# A fitted model's guesses for materials that may not exist

Calculations on La3SbSe3 (space group I4132) with ML-r2SCAN+rVV10 yield a modulus of elasticity in shear of 24 GPa.

With ML-r2SCAN, we obtain for Zr2CuAl5 intermetallic (space group P4/mmm) a modulus of elasticity in shear of 85 GPa.

Calculations on LaCuZn11 intermetallic (space group Imm2) with ML-r2SCAN yield a modulus of elasticity in shear of 51 GPa.

Calculations on indium gallium selenide (InGaSe3) (space group Pnma) with ML-r2SCAN yield a modulus of elasticity in shear of 15 GPa.

With ML-r2SCAN, we obtain for Sr5La4Hf5Pd6 intermetallic (space group P4mm) a modulus of elasticity in shear of 19 GPa.

Calculations on titanium tantalum oxide (TiTa2O7) (space group Ima2) with ML-r2SCAN yield a modulus of elasticity in shear of 76 GPa.

Calculations on tantalum niobium arsenide (Ta10Nb3As11) (space group I4mm) with ML-r2SCAN yield a modulus of elasticity in shear of 95 GPa.

With ML-r2SCAN, we obtain for Ca3La2PuN6 (space group C2/m) a modulus of elasticity in shear of 60 GPa.

Calculations on CuPtGe2O7 (space group P-1) with ML-r2SCAN+U yield a modulus of elasticity in shear of 71 GPa.

Calculations on MgGa2HgSb2Te2 (space group Cm) with ML-r2SCAN yield a modulus of elasticity in shear of 21 GPa.

With ML-PBEsol, we obtain for CaGe2P2 (space group I4/mmm) a modulus of elasticity in shear of 26 GPa.

Calculations on magnesium aluminum telluride (Mg4Al2Te7) (space group P21) with ML-r2SCAN+rVV10 yield a modulus of elasticity in shear of 14 GPa.

With ML-r2SCAN, we obtain for LiSmP4O12 (space group C2/c) a modulus of elasticity in shear of 38 GPa.

With ML-r2SCAN+U, we obtain for Cu2WSeO6 (space group C2/c) a modulus of elasticity in shear of 19 GPa.

Calculations on sodium cerium manganese oxide (Na2CeMnO4) (space group P2/m) with ML-r2SCAN+U yield a modulus of elasticity in shear of 45 GPa.

Calculations on Mg2Pd3Ag2 intermetallic (space group R-3m) with ML-r2SCAN yield a modulus of elasticity in shear of 35 GPa.

Calculations on calcium tin vanadium oxide (CaSnV2O8) (space group Cc) with ML-r2SCAN+U yield a modulus of elasticity in shear of 36 GPa.

With ML-r2SCAN, we obtain for SrCo2Pt10In3 intermetallic (space group P4/mmm) a modulus of elasticity in shear of 61 GPa.

Calculations on Al3Te2 (space group I4/mmm) with ML-r2SCAN yield a modulus of elasticity in shear of 21 GPa.

With ML-r2SCAN+U, we obtain for NiFe2SiO6 (space group Pbca) a modulus of elasticity in shear of 73 GPa.

Calculations on Ta4W5 intermetallic (space group P-3m1) with ML-r2SCAN yield a modulus of elasticity in shear of 95 GPa.

With ML-r2SCAN, we obtain for La5Cu16Pd3 intermetallic (space group P-3) a modulus of elasticity in shear of 26 GPa.

With ML-r2SCAN, we obtain for nickel aluminum antimonide (Ni5AlSb) (space group P4/mmm) a modulus of elasticity in shear of 76 GPa.

Calculations on ruthenium nickel tin arsenide (RuNiSnAs) (space group Pmn21) with ML-r2SCAN+rVV10 yield a modulus of elasticity in shear of 72 GPa.

Calculations on WPdPt2 intermetallic (space group Pc) with ML-r2SCAN yield a modulus of elasticity in shear of 108 GPa.

Calculations on Sc5MgZn4 (space group P4/mmm) with ML-r2SCAN yield a modulus of elasticity in shear of 43 GPa.

With ML-r2SCAN, we obtain for Ba7SrCu4As7P (space group R-3m) a modulus of elasticity in shear of 26 GPa.

With ML-r2SCAN+rVV10, we obtain for SrMg2Cd3TeSe5 (space group R3) a modulus of elasticity in shear of 14 GPa.

Calculations on Cs12BaCr2Fe4Si2O18 (space group C2/c) with ML-r2SCAN+U yield a modulus of elasticity in shear of 14 GPa.

Calculations on strontium cobalt ruthenium oxide (SrCo2Ru2O7) (space group P4/mmm) with ML-r2SCAN+U yield a modulus of elasticity in shear of 72 GPa.

Calculations on Ti3Tc2Sn intermetallic (space group P-3m1) with ML-r2SCAN yield a modulus of elasticity in shear of 81 GPa.

With ML-r2SCAN, we obtain for La4Sn2BPd12N (space group P-42m) a modulus of elasticity in shear of 29 GPa.